Estimated by a model fitted to DFT

Cu2GeSe3(010) on top of ZnSe(110) / estimated r2SCAN+rVV10 / work of separation: 1.08 J/m²
Pm-3m Ni3Ge(110) on F-43m NbFeSb(110) / estimated r2SCAN+rVV10 (remark: this method failed a lab check: work of separation) / work of separation: 4.12 J/m²
AlP(111)B on top of Sr3GaN3(0001) / estimated r2SCAN+rVV10 / work of separation: 1.41 J/m²
Zr9S2(001) on top of WP2(010) / estimated r2SCAN+rVV10 / work of separation: 4.06 J/m²
P63/mmc Mg(0001) on I4/mmm OsAl2(101) / estimated r2SCAN+rVV10 (remark: this method failed a lab check: work of separation) / work of separation: 2.38 J/m²
ScSi(111) on top of Ac(110) / estimated r2SCAN+rVV10 / work of separation: 1.49 J/m²
YZn(110) on top of TiN(100) / estimated r2SCAN+rVV10 / work of separation: 2.03 J/m²
Ru(10-10) on top of TiAl3(101) / estimated r2SCAN+rVV10 / work of separation: 4.89 J/m²
SrV2O6(100) on top of hexagonal MoTe2(0001) / estimated r2SCAN+rVV10 / work of separation: 0.24 J/m²
P42/mnm SnO2(100) on F-43m SiGe(110) / estimated r2SCAN+rVV10 / work of separation: 2.39 J/m²
P21/c Co2Al9(001) on R-3m RbNdO2(0001) / estimated r2SCAN+rVV10 (remark: this method failed a lab check: work of separation) / work of separation: 0.39 J/m²
SrSn(010) on top of Sm2O2Te(101) / estimated r2SCAN+rVV10 (remark: this method failed a lab check: work of separation) / work of separation: 0.7 J/m²
MoC(11-20) on top of Ti2O(10-10) / estimated r2SCAN+rVV10 / work of separation: 5.81 J/m²
Mo(110) on LiTaO3(11−20) (lithium niobate structure) / estimated r2SCAN+rVV10 (remark: this method failed a lab check: a work of adhesion's change between two substrates) / work of separation: 2.1 J/m²
BaMoO3(110) on top of Co2FeAl(110) / estimated r2SCAN+rVV10 / work of separation: 1.9 J/m²
YPt2(111) on top of Sr3V2O8(0001) / estimated r2SCAN+rVV10 (remark: this method failed a lab check: work of separation) / work of separation: 2.23 J/m²
P21/c Pd7Se2(100) on Fm-3m HfB12(111) / estimated r2SCAN+rVV10 / work of separation: 3.6 J/m²
P63/mmc Ti(10-11) on P63/mmc Hf(10-10) / estimated r2SCAN+rVV10 / work of separation: 3.99 J/m²
TiAl(101) on top of TaRu(101) / estimated r2SCAN+rVV10 / work of separation: 4.18 J/m²
P4/mmm NbRu(111) on P63/mmc Hf2S(0001) / estimated r2SCAN+rVV10 / work of separation: 4.68 J/m²
I-42m Cu2ZnGeS4(001) on R-3c NaNO3(10-11) / estimated r2SCAN+rVV10 / work of separation: 0.32 J/m²
Ta3S2(010) on top of HfGe2(001) / estimated r2SCAN+rVV10 / work of separation: 0.75 J/m²
Pm-3m ErMg(100) on F-43m NiMnSb(111) / estimated r2SCAN+rVV10 / work of separation: 2.72 J/m²
TaRu(101) on top of MoSi2(001) / estimated r2SCAN+rVV10 / work of separation: 4.36 J/m²
Ta2C(0001) on top of InBi(102) / estimated r2SCAN+rVV10 / work of separation: 2.38 J/m²
GdNbO4(110) on top of MgAl2Se4(0001) / estimated r2SCAN+rVV10 / work of separation: 0.35 J/m²
Ni3C(11-23) on top of Pd2B(101) / estimated r2SCAN+rVV10 / work of separation: 3.63 J/m²
TiSi2(001) (Fddd) on top of Pb2ZrTiO6(110) [perovskite (100)] / estimated r2SCAN+rVV10 (remark: this method failed a lab check: work of separation) / work of separation: 1.61 J/m²
Cr(110) on a BaF2(111) substrate / estimated r2SCAN+rVV10 (remark: this method failed a lab check: a work of adhesion's change between two substrates) / work of separation: 0.67 J/m²
Al(111) on top of cubic ZnS(110) / estimated r2SCAN+rVV10 (remark: this method failed a lab check: work of separation) / work of separation: 0.53 J/m²
Ag2SiO3(010) on top of BeF2(10-10) / estimated r2SCAN+rVV10 / work of separation: 1.3 J/m²
P4mm BaTiO3(100) on R-3 BiI3(01-12) / estimated r2SCAN+rVV10 / work of separation: 0.42 J/m²